formula  space group  system  functional  result
tantalum monoboride  Fm-3m  (100)-oriented surface  an ML model of the study of adsorption in HSE06+D4 (starting from r2SCAN+rVV10's structures)  O* adsorption energy ΔE_ads (hybrid DFT, HSE06+D4) -1.59 eV
ScGaO3  C2/m  (001)-oriented surface  an ML model of the study of adsorption in HSE06+D4 (starting from r2SCAN's structures)  O* adsorption energy ΔE_ads (hybrid DFT, HSE06+D4) 2.94 eV
Ti2PS  P63/mmc  (0001)-oriented surface  ML-RPBE  energy of hydrogen adsorption with the revised Perdew–Burke–Ernzerhof (RPBE) functional -0.76 eV
Cu3ZnTe4  P-43m  (110)-oriented surface  ML-RPBE  *OH adsorption energy ΔE from RPBE 0.67 eV
RbSrCdBr5  Fdd2  (111)-oriented surface  ML-RPBE  energy of hydrogen adsorption with the revised Perdew–Burke–Ernzerhof (RPBE) functional 1.24 eV
ScNiZn3  Pm-3m  (110)-oriented surface  an ML model of the study of adsorption in HSE06 (starting from r2SCAN's structures)  adsorption energy E_ads of H at the HSE06 level -0.78 eV
Co6Ge2B  Amm2  (011)-oriented surface  ML-DFT (r2SCAN)  *NH3 adsorption energy ΔE from r2SCAN -1.06 eV
Y13NbSi7Te7  R3  (02-21) surface  ML-RPBE  energy of hydrogen adsorption with the revised Perdew–Burke–Ernzerhof (RPBE) functional -0.39 eV